{"formula": "Fe23Mn6", "sg": "Fm-3m, no. 225", "xc": "ML-DFT (r2SCAN)", "degree of spin polarization of the current [%]": 64}
{"formula": "LaSr3Ni4O12", "sg": "Im-3", "xc": "ML-r²SCAN+U", "degree of spin polarization of the current [%]": 100}
{"formula": "La3Cu7Ni8O27", "sg": "Cmcm, no. 63", "xc": "ML-r²SCAN+U", "degree of spin polarization of the current [%]": 95}
{"formula": "Co5RhGe2", "sg": "Pbam, no. 55", "xc": "ML-DFT (r2SCAN)", "degree of spin polarization of the current [%]": 58}